Properties predicted by machine learning for possibly hypothetical materials:

When Na3PO4 in P63 (at 300 K) is calculated with ML-DFT-r2SCAN, the specific-heat-weighted anharmonic phonon linewidth in percent of frequency is 4.39.